# Output of a DFT surrogate for known or invented materials

WB2 on Ga2AsSb(110) by ML-DFT-r2SCAN => interface energy 1.67 J/m²
Pt2Ge on 4H-SiC(0001) by ML-DFT-r2SCAN => interface energy 0.61 J/m²
FeNi on 3C-SiC(110) by ML-DFT-r2SCAN => interface energy 2.85 J/m²
TiIr on InAs(001) by ML-DFT-r2SCAN => interface energy 0.70 J/m²
Sr5Ge3/AlN(000-1) metal-semiconductor junction by ML-DFT-r2SCAN => interface energy 1.60 J/m²
FeGe/ZnTe(001) metal-semiconductor junction by ML-DFT-r2SCAN => interface energy 1.58 J/m²
Mo2B/ZnSe(110) metal-semiconductor junction by ML-DFT-r2SCAN => interface energy 1.80 J/m²
Zr2Rh on Si(110), with segregated Mo by ML-DFT-r2SCAN => interface energy -0.24 J/m²